Compound	Method	Remark	Mass density [g cm⁻³]
amorphous Co0.61Fe0.13B0.26	ML-r2SCAN meta-GGA	a learned potential made the glass	8.03